Machine-learning estimates for known or invented materials:

Calculations on the a-HfO2–Zr3V interface, interfacial oxygen 2 nm⁻² with ML-DFT-r2SCAN (remark: a learned potential made the glass; this method failed a lab check) yield an effective work function of 3.55 eV.
Calculations on orthorhombic Mg2CrNi7O11 (Pnma) with ML-r²SCAN+U yield a formation energy of -1.69 eV/atom.
With ML-DD-RSH-CAM, we obtain for Va(F) in monoclinic ZnSeF (C2) (remark: further charges may be stable) a transition level above valence band (0/-1) of 2.63 eV.
Calculations on Cl on O's site in CaC2O4 (Pmna) with ML-r²SCAN with HSE06 band edges (remark: further charges may be stable) yield a transition level above valence band (+1/0) of 2.69 eV.
With ML-r²SCAN+rVV10 with HSE06 band edges, we obtain for the AgMg(110)/antifluorite-structured Na2O(110) interface an electron barrier of 0.44 eV.
With ML-r²SCAN+rVV10, we obtain for Cu(111) on Zr-ended CaZrO3(010) (orthorhombic perovskite structure) (remark: this method failed a lab check) a work of separation of 1.18 J/m².
Calculations on the (10-1) surface of SiTeS (C2/m) with ML-r²SCAN+rVV10 yield a surface energy of 0.12 J/m2.
With ML-DFT-r2SCAN, we obtain for the (100) face of orthorhombic YRh5Si3 (Pnma) an adsorption energy of N by r2SCAN of -0.54 eV.
With ML-HSE06 + SOC, we obtain for Zn0.0625Cd0.9375S0.75Se0.25/In0.625Al0.0625Ga0.3125As0.75Sb0.25 on InAs(001) (remark: this method failed a lab check) a hole barrier from the first layer into the second of -1.27 eV.
Calculations on monoclinic Ba2Gd3Zn4In4Te15 (P2/m) with ML-r²SCAN+rVV10 yield a shear modulus of 17.0 GPa.
Calculations on monoclinic Cd4Hg4As4IBr3 (P21/c) with ML-r²SCAN+rVV10 yield a mean electron effective mass of 0.173 m_e.
Calculations on Va(Gd) in tetragonal gadolinium oxytelluride (I4/mmm) (at the defect's most favorable μ limit) with ML-r²SCAN with HSE06 band edges (remark: further charges may be stable) yield a formation energy with Fermi level in mid gap of 1.22 eV.
Calculations on the (130) face of orthorhombic HfCoCu (Cmcm) with ML-DFT-r2SCAN yield an adsorption energy of H by r2SCAN of -0.89 eV.
Calculations on tetragonal NiRh4ZnAl2 (P4/mmm) with ML-DFT-r2SCAN yield a plasma frequency of 4.28 eV.
With ML-DFT-r2SCAN, we obtain for tetragonal Mg5Sn2 (P42/mnm) a formation energy of -0.11 eV/atom.
Calculations on tetragonal TaNbSn2As2 (P4mm) with ML-DFT-r2SCAN yield a plasma frequency of 2.34 eV.